Output of a DFT surrogate for materials that may not exist.

Zr₂YGe (Cmcm, #63); ML-r2SCAN+rVV10; ρ_calc: 6.1 g/cm3
Be₂Co₃Ce (P6/mmm, #191); ML-r2SCAN meta-GGA; ρ_calc: 7.4 g/cm3